Estimated by a model fitted to DFT

{"compound": "monoclinic HfO2", "system": "interstitial Cu next to interstitial Fe", "method": "estimated HSE06", "binding energy of the neutral pair [eV]": 0.54}
{"compound": "alpha-quartz SiO2", "system": "zinc replacing a silicon atom beside a tin atom occupying a silicon site", "method": "ML-estimated HSE06", "neutral complex dissociation energy [eV]": 0.56}
{"compound": "hexagonal GaN", "system": "Hf on Ga's site next to Ta on Ga's site", "method": "ML-predicted HSE06", "complex binding energy, Hf_Ga(+1) + Ta_Ga(+1) → Hf_Ga–Ta_Ga(+2) [eV]": -0.22}
{"compound": "3C-SiC", "system": "one As atom in place of a host Si atom with As at a site normally held by Si as its nearest neighbour", "method": "estimated HSE06", "fixed-charge binding energy for As_Si(+1) + As_Si(+1) → As_Si–As_Si(+2) [eV]": -0.5}
{"compound": "silicon", "system": "interstitial Na next to interstitial O", "method": "ML-predicted HSE06", "E_B (neutral) [eV]": 0.35}
{"compound": "sapphire (Al2O3)", "system": "Si_Al-Mn_i pair", "method": "ML-predicted HSE06", "association energy for Si_Al(+1) + Mn_i(+2) → Si_Al–Mn_i(+3) [eV]": -0.67}
{"compound": "β-Si3N4", "system": "nearest-neighbor pair of a H atom at an interstitial site and Te at a N site", "method": "ML-HSE06", "complex binding energy for total charge -2 [eV]": 0.03}
{"compound": "beta-Ga2O3", "space_group": "C2/m", "system": "In_Ga-Ta_Ga complex", "method": "ML-predicted HSE06", "reaction energy gain for In_Ga(0) + Ta_Ga(+1) → In_Ga–Ta_Ga(+1) [eV]": 0.04}
{"compound": "HfZrO4", "space_group": "Pc", "system": "Be at an interstitial site next to the Mg-on-Hf substitution, an ordered alloy", "method": "ML-estimated HSE06", "complex binding energy, Mg_Hf(0) + Be_i(+2) → Mg_Hf–Be_i(+2) [eV]": 0.8}